Estimates for ideal, clean interfaces

We ran estimated r2SCAN+rVV10 on hexagonal Cd(0001) on top of orthorhombic CoGe2(111) and found that its work of separation per unit area is 1.22 J/m2. When hexagonal Ru(10-11) on top of B2 LiTl(110) is calculated with estimated r2SCAN+rVV10, the work of separation per unit area is 2.84 J/m2. We ran estimated r2SCAN+rVV10 on Pm-3n Mo3Ga(111) on Im-3m Fe(110) and found that its work of separation per unit area is 4.61 J/m2. When inverse perovskite Ti3InN(110) on top of tetragonal PbTiO3(100) is calculated with estimated r2SCAN+rVV10 (remark: this method failed a lab check: work of separation), the work of separation per unit area is 3.47 J/m2. We ran estimated r2SCAN+rVV10 on I4/mcm Co2B(101) on I41/amd YSi2(001) and found that its work of separation per unit area is 4.27 J/m2. We ran estimated r2SCAN+rVV10 on hexagonal close-packed Os(0001) on top of rhombohedral perovskite LaCuO3(11-20) and found that its work of separation per unit area is 2.91 J/m2. When Fddd TiSi2(001) on P63/mmc AgCoO2(0001) is calculated with estimated r2SCAN+rVV10 (remark: this method failed a lab check: work of separation), the work of separation per unit area is 2.32 J/m2. We ran estimated r2SCAN+rVV10 on cubic Nb3Pt(110) on top of cubic HfO2(110) (remark: this method failed a lab check: work of separation) and found that its work of separation per unit area is 2.74 J/m2. When fluorite-type DyH2(111) on top of cubic C(111) is calculated with estimated r2SCAN+rVV10 (remark: this method failed a lab check: work of separation), the work of separation per unit area is 3.65 J/m2. We ran estimated r2SCAN+rVV10 on cubic Li2S(111) on top of trigonal Ac2O3(01-11) and found that its work of separation per unit area is 0.95 J/m2. We ran estimated r2SCAN+rVV10 on cubic CoSi2(111) on top of cubic YbHg(110) and found that its work of separation per unit area is 2.36 J/m2. When monoclinic Nb2Se(001) on top of tetragonal SrWO4(101) is calculated with estimated r2SCAN+rVV10 (remark: this method failed a lab check: work of separation), the work of separation per unit area is 0.74 J/m2. We ran estimated r2SCAN+rVV10 on L21 Co2MnSn(100) on top of cubic InP(100) (remark: this method failed a lab check: work of separation) and found that its work of separation per unit area is 3.15 J/m2. When cubic ZrRh3(110) on top of hexagonal Zr(0001) is calculated with estimated r2SCAN+rVV10, the work of separation per unit area is 5.24 J/m2. When hexagonal WSe2(0001) on top of rhombohedral ZnGeO3(0001) is calculated with estimated r2SCAN+rVV10, the work of separation per unit area is 0.49 J/m2. We ran estimated r2SCAN+rVV10 on body-centered cubic Nb(100) on top of cubic TaN(100) and found that its work of separation per unit area is 2.83 J/m2. We ran estimated r2SCAN+rVV10 on cubic Laves phase ScNi2(100) on top of NaCl-type InTe(100) and found that its work of separation per unit area is 2.05 J/m2. We ran estimated r2SCAN+rVV10 on Fm-3m Pt(111) on I4/mcm Nb5Si3(110) and found that its work of separation per unit area is 5.35 J/m2. When face-centered cubic Pd(100) on top of rhombohedral MgPSe3(0001) is calculated with estimated r2SCAN+rVV10 (remark: this method failed a lab check: work of separation), the work of separation per unit area is 1.4 J/m2. When CaCu5-type ThIr5(11-21) on top of monoclinic MgV2O6(001) is calculated with estimated r2SCAN+rVV10 (remark: this method failed a lab check: work of separation), the work of separation per unit area is 1.73 J/m2. When a Pb(111)/PbO(001) stack is calculated with estimated r2SCAN+rVV10 (remark: this method failed a lab check: a work of adhesion's change between two substrates), the interface separation energy is 0.4 J/m2. When cubic Ir(110) on top of 3R-CuCrO2(1-102) is calculated with estimated r2SCAN+rVV10 (remark: this method failed a lab check: work of separation), the work of separation per unit area is 2.23 J/m2. We ran estimated r2SCAN+rVV10 on α-W(110) on top of cubic GaAs(100) (remark: this method failed a lab check: work of separation) and found that its work of separation per unit area is 3.21 J/m2. When hexagonal Ta2GaC(0001) on top of hexagonal CdS(10-10) is calculated with estimated r2SCAN+rVV10 (remark: this method failed a lab check: work of separation), the work of separation per unit area is 2.28 J/m2.